crystal  space group  theory  room-temperature resistivity [micro-ohm cm]
MnAl8Ni8Ge3  Fmm2  ML-DFT-r2SCAN  23
Ho2OsAs2  C2/m  ML-DFT-r2SCAN  112
HfRh2  P6_3/mmc  ML-DFT-r2SCAN  60
LaRh2  I4_1/amd  ML-DFT-r2SCAN  48